A fitted model's guesses for possibly hypothetical materials.

ML-r2SCAN+U gives Ca3Mo2O7 (I4/mmm) a shear modulus G of 78 GPa. ML-r2SCAN meta-GGA gives La2HgO4 (P42/mnm) a compression modulus of 101 GPa. ML-r2SCAN+U gives NdMnF5 (C2/c) a hole effective mass m<sub>h</sub>* of 14 m_e. ML-HSE06 with spin–orbit coupling predicts that the junction between In<sub>x</sub>Al<sub>1−x</sub>As (x = 0.5625) and In<sub>0.1875</sub>Al<sub>0.3125</sub>Ga<sub>0.5</sub>As, coherently strained to (001)-oriented GaAs (remark: this method failed a lab check) has a conduction-band offset (In<sub>0.1875</sub>Al<sub>0.3125</sub>Ga<sub>0.5</sub>As minus In<sub>0.5625</sub>Al<sub>0.4375</sub>As) of 0.1 eV.